According to ML-r²SCAN, tantalum hemicarbide (131) (Cmce, no. 64) has an electron work function of 4.12 eV.